Machine-learning estimates, not calculations

* Cmmm BiTi8O7(010) on top of Fm-3m Rh2P(100): ML-predicted r2SCAN+rVV10 ideal work of separation (W_sep) 3.43 J m⁻²
* Sb(0001)/La-ended La2SiO5(010) interface: ML-predicted r2SCAN+rVV10 (remark: this method failed a lab check: a work of adhesion's change between two substrates) separation work 0.41 J m⁻²